Estimated by a model fitted to DFT

With ML-predicted r2SCAN+rVV10, we obtain for an YbSi2(11-20) (P6/mmm)/BiSe2(10-1) (C2/m) stack (remark: this method failed a lab check: work of separation) a separation work of 1.07 J/m2.
Calculations on a Ba2NF(01-12) (R-3m)/As2Te3(100) (C2/m) stack with ML-predicted r2SCAN+rVV10 yield a separation work of 0.83 J/m2.
With ML-predicted r2SCAN+rVV10, we obtain for Fm-3m HoTe(100) on R-3m HgIn(10-14) a separation work of 1.12 J/m2.
Calculations on a MoSi2(001) (I4/mmm)/Ni3C(10-14) (R-3c) stack with ML-predicted r2SCAN+rVV10 yield a separation work of 4.76 J/m2.
With ML-predicted r2SCAN+rVV10, we obtain for P21/c MoO2(010) on Cmcm YSi(010) a separation work of 2.06 J/m2.
Calculations on a BaF2(110) (Fm-3m)/Mg2Ge(110) (Fm-3m) stack with ML-predicted r2SCAN+rVV10 yield a separation work of 1.08 J/m2.
With ML-predicted r2SCAN+rVV10, we obtain for a V(100) (Im-3m)/Pr2O2Te(103) (I4/mmm) stack (remark: this method failed a lab check: work of separation) a separation work of 1.88 J/m2.
Calculations on a V3Si(110) (Pm-3n)/MgWO4(010) (P2/c) stack with ML-predicted r2SCAN+rVV10 (remark: this method failed a lab check: work of separation) yield a separation work of 1.97 J/m2.
Calculations on Au(001) on Ta2O5(111) (B-type pentoxide structure) with ML-predicted r2SCAN+rVV10 (remark: this method failed a lab check: a work of adhesion's change between two substrates) yield an ideal work of separation (W_sep) of 0.57 J/m2.
Calculations on Y(0001) on VN(110) (rock salt structure) with ML-predicted r2SCAN+rVV10 (remark: this method has passed no lab check, and failed one on pairs that react) yield an ideal work of separation (W_sep) of 3.84 J/m2.
With ML-predicted r2SCAN+rVV10, we obtain for a Mo2N(001) (I41/amd)/InGaSb2(001) (P-4m2) [zincblende (100)] stack (remark: this method failed a lab check: work of separation) a separation work of 2.04 J/m2.
Calculations on a ZnCN2(110) (I-42d)/AlWO4(20-1) (C2/m) stack with ML-predicted r2SCAN+rVV10 yield a separation work of 1.02 J/m2.